Estimated by a model fitted to DFT

The Fe–Si complex (Fe_Hf–Si_Hf) in m-HfO2 was studied in ML-predicted HSE06 (remark: shallow levels aren't counted), where its trap level E_t − E_v (3+/2+) equals 0.07 eV.
Within ML-estimated HSE06, the Sc–vacancy complex (Sc_Al–V_O) in theta-Al2O3 (remark: shallow levels aren't counted) is found to have a trap level E_t − E_v (2+/0) of 3.24 eV.
Within estimated HSE06, the C–Lu complex (C_Ga–Lu_Ga) in GaN (remark: shallow levels aren't counted) is found to have a trap level E_t − E_v (+/0) of 3.04 eV.